Surrogate-model predictions

BeO (space group P63mc), In migration by the interstitial mechanism, wurtzite, charge +1 by surrogate r2SCAN -> migration barrier 1.24 eV
4H-silicon carbide (space group No. 186), diffusion of Si-site Co via Si vacancies, 1+ charge state by estimated HSE06 -> migration barrier 5.57 eV
zircon-type ZrSiO4 (space group No. 141), Ta_i migration, 5+ charge state by ML-estimated r2SCAN -> migration barrier 1.1 eV
tetragonal zirconium dioxide (space group No. 137), Sb_i migration, 5+ charge state by estimated r2SCAN -> migration barrier 2.93 eV
β-silicon nitride (space group No. 176), As_i migration, 3+ charge state by estimated HSE06 -> migration barrier 0.28 eV
rutile germania (space group No. 136), Pd_i migration, neutral charge state by ML-predicted r2SCAN -> migration barrier 0.37 eV
zinc-blende ZnSe (space group No. 216), Be_i migration, 2+ charge state by ML-r2SCAN -> migration barrier 0.65 eV
YF3 (space group Pnma), Sn migration by the interstitial mechanism, orthorhombic, charge +2 by ML-predicted r2SCAN -> migration barrier 1.37 eV